These calculated values have been blurred a little, so none is exact.

Next is MoSi2N4/MoTe2 bilayer, where approximate r2SCAN+rVV10 with HSE06 band edges puts the conduction band offset ΔEc (positive if lower in MoTe2) at about -0.49 eV.
With exchange and correlation described by approximate r2SCAN+rVV10 with HSE06 band edges, the conduction band offset ΔEc (positive if lower in ZrS2) for PtTeS/ZrS2 bilayer is -0.47 eV.
Turning to HfS2/Bi2Te2Se bilayer, the approximate r2SCAN+rVV10 with HSE06 band edges conduction band offset ΔEc (positive if lower in Bi2Te2Se) amounts to about 0.69 eV.
When Mo0.75W0.25Te2/PtSe2 bilayer is treated with approximate r2SCAN+rVV10 with HSE06 band edges, the conduction band offset ΔEc (positive if lower in PtSe2) is 0.43 eV.
What does approximate r2SCAN+rVV10 with HSE06 band edges give for the conduction band offset ΔEc (positive if lower in PtSe2) of BiOI on PtSe2? about -0.71 eV.
The approximate r2SCAN+rVV10 with HSE06 band edges conduction band offset ΔEc (positive if lower in Mo0.5W0.5S2) for MoSSe on Mo0.5W0.5S2 is about 0.25 eV.
Evaluating the conduction band offset ΔEc (positive if lower in GaTe) for GaSe/GaTe bilayer with approximate r2SCAN+rVV10 with HSE06 band edges gives about 0.2 eV.
This section concerns PtO2/In2Se3-tet bilayer, whose conduction band offset ΔEc (positive if lower in In2Se3-tet) in approximate r2SCAN+rVV10 with HSE06 band edges is -0.7 eV.
Note on GaS/GeH bilayer: conduction band offset ΔEc (positive if lower in GeH) with approximate r2SCAN+rVV10 with HSE06 band edges is -0.3 eV.
For PbFI/WSe2 bilayer, the approximate r2SCAN+rVV10 with HSE06 band edges conduction band offset ΔEc (positive if lower in WSe2) is -0.55 eV.
The conduction band offset ΔEc (positive if lower in InSe) that approximate r2SCAN+rVV10 with HSE06 band edges assigns to arsenene on InSe is 0.6 eV.
Approximate r2SCAN+rVV10 with HSE06 band edges conduction band offset ΔEc (positive if lower in GaTe) for PtSe2/GaTe bilayer: -0.40 eV.
The approximate r2SCAN+rVV10 with HSE06 band edges value of the conduction band offset ΔEc (positive if lower in Mo0.5W0.5Se2) for PtSTe/Mo0.5W0.5Se2 bilayer is -0.30 eV.
In the approximate r2SCAN+rVV10 with HSE06 band edges description of In2Se3-tet/MgPSe3 bilayer, the conduction band offset ΔEc (positive if lower in MgPSe3) is about -0.35 eV.
Approximate r2SCAN+rVV10 with HSE06 band edges | PtSTe/MoTe2 bilayer | conduction band offset ΔEc (positive if lower in MoTe2) | -0.04 eV
In approximate r2SCAN+rVV10 with HSE06 band edges, the conduction band offset ΔEc (positive if lower in GeI2) associated with Mo0.5W0.5S2 on GeI2 is about -0.02 eV.
System: BiOCl/GeBi2Te4 bilayer; functional: approximate r2SCAN+rVV10 with HSE06 band edges; conduction band offset ΔEc (positive if lower in GeBi2Te4): -0.01 eV.
